These calculated values have been blurred a little, so none is exact.

When vacancy-mediated Pt diffusion on the Ti sublattice in hcp Ti (P63/mmc, no. 194) is treated with approximate r2SCAN, the vacancy formation energy (E_vf) is 2.34 eV.
At the approximate r2SCAN level, the vacancy formation energy (E_vf) for vanadium migration by the vacancy mechanism in Au (Fm-3m, fcc, on Au's site, paired with a vacancy of Au) is 0.51 eV.
The predicted vacancy formation energy (E_vf) for Ti migration by the vacancy mechanism in Mo (Im-3m, bcc, on Mo's site, paired with a vacancy of Mo), using approximate r2SCAN, is 2.7 eV.
The approximate r2SCAN number for the vacancy formation energy (E_vf) of vacancy-mediated Zn diffusion on the Pt sublattice in fcc Pt (Fm-3m, no. 225) is about 0.59 eV.
For reference, the approximate r2SCAN vacancy formation energy (E_vf) for vacancy-mediated Zn diffusion on the Pt sublattice in fcc Pt (Fm-3m, no. 225) is about 0.9 eV.
The vacancy formation energy (E_vf) obtained with approximate r2SCAN for vacancy-mediated In diffusion on the Rh sublattice in fcc Rh (Fm-3m, no. 225) is about 1.81 eV.
The approximate r2SCAN result for the vacancy formation energy (E_vf) of vacancy-mediated Mo diffusion on the Ag sublattice in fcc Ag (Fm-3m, no. 225) is about 0.6 eV.
Approximate r2SCAN puts the vacancy formation energy (E_vf) for Ta migration by the vacancy mechanism in Mo (Im-3m, bcc, on Mo's site, paired with a vacancy of Mo) at 3.20 eV.
With approximate r2SCAN, the vacancy formation energy (E_vf) for Pt migration by the vacancy mechanism in Ag (Fm-3m, fcc, on Ag's site, paired with a vacancy of Ag) is about 0.77 eV.
We consider vacancy-mediated Re diffusion on the Ir sublattice in fcc Ir (Fm-3m, no. 225), for which the approximate r2SCAN vacancy formation energy (E_vf) is 1.2 eV.
The vacancy formation energy (E_vf) that approximate r2SCAN assigns to vacancy-mediated Re diffusion on the Nb sublattice in bcc Nb (Im-3m, no. 229) is 3.0 eV.
Evaluating the vacancy formation energy (E_vf) for vacancy-mediated Ge diffusion on the Ru sublattice in hcp Ru (P63/mmc, no. 194) with approximate r2SCAN gives 2.72 eV.
Within approximate r2SCAN, the vacancy formation energy (E_vf) for vacancy-mediated Cu diffusion on the Nb sublattice in bcc Nb (Im-3m, no. 229) comes to 3.15 eV.
System: vacancy-mediated Ga diffusion on the Ni sublattice in fcc Ni (Fm-3m, no. 225); functional: approximate r2SCAN; vacancy formation energy (E_vf): about 1.77 eV.
The approximate r2SCAN number for the vacancy formation energy (E_vf) of vacancy-mediated Pd diffusion on the Pt sublattice in fcc Pt (Fm-3m, no. 225) is 0.69 eV.
